Formula & Space group & Case & Functional & Remark & Result \\
\hline
NpScBa2O6 & Fm-3m, no. 225 & - & ML-r²SCAN & - & effective mass of electrons 15.1 mₑ \\
Al2FeS4 & Fd-3m, no. 227 & - & ML-r²SCAN & - & κ_L (avg., isotopically pure, 300 K, r2SCAN-BTE) 9.0 W/(m·K) \\
Ba2VO4 & I4/mmm & O migration by the vacancy mechanism, charge: -2, path: the easiest & ML-r2SCAN+U on a learned potential's paths & - & migration barrier 0.64 eV \\
Fe3Si–Si(111) interface, with interfacial As & - & - & ML-r²SCAN & - & energy per unit interface area 1.50 J m-2 \\
Ca2NbIr3 & P63/mmc & (10-14) surface & ML-r²SCAN & - & E_surf 1.68 J m-2 \\
PbCaSe2 & R-3m, no. 166 & (01-15) slab, from the bulk band edges & ML-r2SCAN+rVV10 & - & VBM depth below vacuum 4.52 eV \\
Ta3Sc2Zr2Y3La30 & R3m, no. 160 & - & ML-r²SCAN & - & estimated energy gap 0.00 eV \\
PbSnO3/KNbO3 heterostructure, strained to Ba0.5Pb0.5ZrO3 (001) & - & - & an ML model of a dielectric-dependent hybrid with spin–orbit coupling & this method failed a lab check & valence band discontinuity ΔE_v (positive if higher in PbSnO3) 0.14 eV \\
InNaCl4Br2 & C2, no. 5 & - & ML-r2SCAN+U & - & hole mass 4.5 mₑ \\
AlLa3S6 & Pnnm, no. 58 & - & ML-r²SCAN & - & hole mass 0.94 mₑ \\
Al5In2CuTeS12 & P21 & (012) surface, from the bulk band edges & ML-HSE06 & - & VBM depth below vacuum 6.53 eV \\
MgF2 & P42/nmc, no. 137 & temperature: 300 & ML-r2SCAN+rVV10 & - & κ_L (avg., isotopically pure, 300 K, r2SCAN-BTE) 13.0 W/(m·K) \\
AgSrK3I2Cl12 & P21/m, no. 11 & - & ML-G0W0@HSE06 with spin-orbit coupling & - & estimated energy gap 3.93 eV \\
Cd6Be2MgTe9 & P21/m, no. 11 & calculated at 300 K & ML-r2SCAN+rVV10 & - & κ_L (isotopically pure) 2.45 W/(m·K) \\
Ga3LaN4 & P-43m & interstitial N & ML-r2SCAN with HSE06 band edges & further charges may be stable & (-/0) acceptor level above the valence band 1.81 eV \\
CoMgLi4O6 & Cc, no. 9 & - & ML-r2SCAN+U and HSE06 & - & static relative permittivity 15.0 \\